Surrogate-model predictions

FeRh(100) on a CoGe(110) substrate by estimated r²SCAN+rVV10 => work of separation 4.4 J m⁻²
TiGa3(101) on a NaI(100) substrate by estimated r²SCAN+rVV10 (remark: this method failed a lab check: work of separation) => work of separation 0.4 J m⁻²
NiAl(110) on a LaGaO3(001) substrate by estimated r²SCAN+rVV10 (remark: this method failed a lab check: work of separation) => work of separation 1.5 J m⁻²
I4/mmm Ba4As2O(110) on P42/mnm GeO2(100) by estimated r²SCAN+rVV10 => work of separation 0.8 J m⁻²
R-3c AlF3(10-14) on P3121 GaAsO4(01-12) by estimated r²SCAN+rVV10 => work of separation 1.3 J m⁻²
As(0001) on a Hf(10-11) substrate by estimated r²SCAN+rVV10 => work of separation 2.6 J m⁻²
HoRh(110) on a Mg(10-11) substrate by estimated r²SCAN+rVV10 => work of separation 1.9 J m⁻²
Al(111) on LaAlO3(10−10) (rhombohedral perovskite structure) by estimated r²SCAN+rVV10 (remark: this method failed a lab check: a work of adhesion's change between two substrates) => work of separation 1.1 J m⁻²
CaCd2Sb2(0001) on a trigonal SiO2(10-10) substrate by estimated r²SCAN+rVV10 => work of separation 1.2 J m⁻²
Sb(01-15) on an AlNbO4(001) substrate by estimated r²SCAN+rVV10 (remark: this method failed a lab check: work of separation) => work of separation 0.2 J m⁻²
SrPd5(10-10) on a Ta2AlC(0001) substrate by estimated r²SCAN+rVV10 => work of separation 5 J m⁻²
Ti2GaC(0001) on a GaP(100) substrate by estimated r²SCAN+rVV10 (remark: this method failed a lab check: work of separation) => work of separation 3.6 J m⁻²
film of Ca(001) on Ti-ended 211 MAX-type Ti2SC(0001) by estimated r²SCAN+rVV10 (remark: this method has passed no lab check, and failed one on pairs that react) => work of separation 1.9 J m⁻²
P41212 Ti5Si4(100) on Pn-3m Cu2O(110) by estimated r²SCAN+rVV10 (remark: this method failed a lab check: work of separation) => work of separation 3.4 J m⁻²
P6/mmm LaZn5(11-21) on Pnma SrCaSi(100) by estimated r²SCAN+rVV10 (remark: this method failed a lab check: work of separation) => work of separation 1.4 J m⁻²
I4/mmm In(001) on P-6m2 MoP(10-11) by estimated r²SCAN+rVV10 => work of separation 2.3 J m⁻²